| formula | symmetry | case | functional | remark | result |
|---|---|---|---|---|---|
| YSnSbO$_6$ | #149 | (11$\bar{2}$2) face | ML-r²SCAN | - | surface energy γ 1.35 J/m² |
| Ni$_2$GeS$_4$ | #62 | - | ML-r2SCAN+rVV10 | - | formation energy from the elements -0.47 eV/atom |
| LaYO$_3$/SrZr$_x$Ge$_{1-x}$O$_3$ (x = 0.5), (001) orientation, at the in-plane lattice constant of BaSnO$_3$ | - | - | an ML model of a dielectric-dependent hybrid+SOC | this method failed a lab check | CBM of SrZr$_{0.5}$Ge$_{0.5}$O$_3$ relative to LaYO$_3$ -0.89 eV |
| Y$_{0.59}$Hf$_{0.41}$O$_{1.177}$N$_{0.352}$ glass | - | - | ML-r2SCAN+rVV10 | a learned potential made the glass | density 6.96 g/cm3 |
| AlAg$_6$Bi$_3$As$_2$S$_{12}$ | #2 | (10$\bar{2}$) face | ML-r2SCAN+U | - | ionization potential (IP) 5.37 eV |
| Ta$_{16}$C$_7$N$_8$ | #2 | (001) face | ML-r²SCAN | - | surface energy γ 1.55 J/m² |
| Na3Rb2KI6 | P-1 | - | ML-r2SCAN+rVV10 | - | CBM effective mass 0.32 mₑ |
| TcCr2O8 | Pnnm | - | ML-r2SCAN+U | - | modulus of elasticity in shear 26.4 GPa |
| amorphous Tb2Hf2S7 on GaN | - | - | ML-r2SCAN with hybrid band edges | a learned potential made the glass; this method failed a lab check; 4f levels left out | electron injection barrier 0.89 eV |
| C | #194 | single aluminum impurity atom | ML-r2SCAN+rVV10 | - | solution energy referenced to the solute's elemental chemical potential 6.03 eV |
| C$_{11}$H$_8$N$_2$OPbSe | #2 | - | ML-r2SCAN+rVV10 | - | m$_h$ 4.3 mₑ |
| α-CdP$_2$(010) on top of HfO$_2$(010) [Pbca], fit 3 | - | - | ML-r2SCAN+rVV10 | this method failed a lab check | work per unit area to separate the interface into two free surfaces 0.94 J/m² |
| K$_2$ZnSnTeSeS$_2$ | #9 | - | ML-r2SCANh | - | electronic part of the relative permittivity (ε$_{el}$) 4.64 |
| Ba$_2$VFe$_8$W | #2 | - | ML-r²SCAN | - | unscreened plasma frequency 2.02 eV |
| amorphous Sb59Y41 oxide | - | - | an ML model of a learned potential | - | density 4.79 g/cm3 |
| AgIn2SbS2 | I-4m2 | B on Sb's site | ML-HSE | further charges may be stable | (0/1-) thermodynamic transition level above the valence band edge 0.18 eV |
| Ra14CdSrO16 | P-3m1 | - | ML-r2SCAN+U | - | modulus of elasticity in shear 31.0 GPa |
| TaWNb2 | Pmmn | (111) surface | an ML model of the study of adsorption in HSE06+D4 (starting from r2SCAN's structures) | - | E$_{ads}$ of NH$_3$ (HSE06+D4) -1.30 eV |
| BaMg$_4$Sc$_{26}$Zn$_4$Cu | #164 | - | ML-GGA-PBEsol | - | formation energy from the elements -0.04 eV/atom |
| KTlAs2Se4 | I4cm | temperature: 300 | ML-r2SCAN+rVV10 | - | directionally averaged lattice thermal conductivity κ$_l$ at 300 K for a monoisotopic composition (Peierls–Boltzmann equation, r2SCAN) 0.310 W m⁻¹ K⁻¹ |
| Sr$_2$Pt$_4$Fe$_3$Al | #115 | - | ML-r²SCAN | - | estimated E$_g$ 0.00 eV |
| Ni4MgP7 | P-43m | - | ML-r²SCAN | - | formation energy from the elements -0.38 eV/atom |
| a-Ta$_{0.9}$Pr$_{0.1}$O$_{2.4}$ on a SiGe$_3$ substrate | - | - | ML-r2SCAN with hybrid band edges | a learned potential made the glass; this method failed a lab check; 4f levels left out | electron injection barrier 1.34 eV |
| Er5Si3 on Si(001), with segregated In | - | - | ML-r2SCAN with HSE06 band edges | this method failed a lab check; 4f levels left out | Schottky barrier Φ$_n$ 0.24 eV |